Properties predicted by machine learning for real and hypothetical materials (not first-principles results)

amorphous As24Si14Se62
functional: ML-r2SCAN+D3
remark: a learned potential made the glass
E_form: -0.2 eV per atom

Rb₂Si(IO₃)₆ (space group #148), T = 300 K
functional: ML-r2SCAN
κ_L (isotopically pure): 1.6 W/m·K

PuO2(SO4) (space group P63mc)
functional: ML-HSE06
remark: without LO-TO splitting
highest Γ-point phonon frequency: 1292 cm-1

BaBi₂O(BO₃)₂ (space group #176)
functional: ML-r2SCAN+rVV10
enthalpy of formation: -2.3 eV per atom

bilayer of NiPS₃
functional: ML-r2SCAN+rVV10
remark: this method failed a lab check
ideal work of separation: 0.28 J m-2

Tl₇InHg₈F₃₂ (space group #141)
functional: ML-r2SCAN
enthalpy of formation: -1.9 eV per atom

amorphous SiO₂/HfO₂ with a mixed-oxide dipole layer (50% Al, 50% Y, 10.9×10¹⁴ cations/cm²)
functional: ML-r2SCAN
remark: a learned potential made the glass; this method failed a lab check; the HfO2 is largely crystalline
gate threshold voltage shift: -0.17 V

film of cubic Ba₃SnO(110) on cubic BP(110)
functional: ML-r2SCAN+rVV10 with HSE06 band edges
remark: this method failed a lab check
Schottky barrier height for electrons: 0.8 eV

P63/mmc MgMoN2(0001) on Pnma Sb2S3(100)
functional: ML-r2SCAN+rVV10 with HSE06 band edges
VBO (MgMoN₂ relative to Sb₂S₃): 1.6 eV

PbI₂ monolayer/Td-WTe₂
functional: ML-r2SCAN+rVV10
unrelaxed work of separation W_sep: 0.2 J m-2

Cs₂PuS₃ (space group #11)
functional: ML-r2SCAN+rVV10
hole effective mass m_p*: 2.3 m₀

Sr4Ga2HfWO12 (space group P4/m)
functional: ML-r2SCAN
electron band mass: 1.7 m₀

Y3InS6 (space group R3), (0001) surface, from the bulk band edges
functional: ML-HSE06
ionization energy: 7.4 eV

CrVWO₆(110) slab (space group #102)
functional: an ML model of the study of adsorption in HSE06+D4 (starting from r2SCAN's structures)
ΔE_ads(OH) at the HSE06-D4 level: -0.4 eV

bilayer of IPS
functional: ML-r2SCAN+rVV10
remark: this method failed a lab check
ideal work of separation: 0.23 J m-2

junction between InAlAs (In content 25%) and InAsP (P content 43.75%) (substrate: In₀.₂₅Ga₀.₇₅As(001))
functional: ML-HSE06 + SOC
remark: this method failed a lab check
CBO (InAs₀.₅₆₂₅P₀.₄₃₇₅ relative to In₀.₂₅Al₀.₇₅As): -0.8 eV

PtTe₂/ZnSe(110) Schottky junction
functional: ML-r2SCAN
interface energy E_int: 0.6 J m-2

SnMnO2 (space group Pm), (111) surface
functional: ML-r2SCAN+rVV10
surface energy per unit area: 0.6 J m-2

La₃YHf₄O₁₄ (space group #166)
functional: ML-HSE06
estimated energy gap: 5.6 eV

Hf3O3N2 (space group Cm), Nb on Hf's site
functional: ML-HSE06
remark: further charges may be stable
ε(1-/0) − E_v: 3.5 eV

amorphous Al–B–O–N (21.8 at.% Al, 19.3 at.% B, 53.6 at.% O and 5.3 at.% N)
functional: ML-r2SCAN
remark: a learned potential made the glass
total dielectric constant (electronic + ionic): 6.4

ordered Zr₀.₅Ti₀.₅Rh(211) slab (space group #123)
functional: ML-r2SCAN
surface energy per unit area: 1.9 J m-2

junction between In₀.₂₅Al₀.₂₅Ga₀.₅As and InGaAs (In content 37.5%) (substrate: GaAs(001))
functional: ML-HSE06 + SOC
remark: this method failed a lab check
CBO (In₀.₃₇₅Ga₀.₆₂₅As relative to In₀.₂₅Al₀.₂₅Ga₀.₅As): -0.4 eV

VCu₂Si₂Mo (space group #7)
functional: ML-r2SCAN
electron-phonon resistivity at 300 K: 52 μΩ·cm